Estimates for ideal, clean interfaces

| crystal | method | remark | interfacial work of separation [J/m2] |
|---|---|---|---|
| P4/mmm CuAu(101) on top of Fm-3m MgO(100) | ML-estimated r²SCAN+rVV10 | this method failed a lab check: work of separation | 0.82 |
| F-43m ZnS(110) on top of Pm-3m RbCaF3(110) | ML-estimated r²SCAN+rVV10 | - | 0.72 |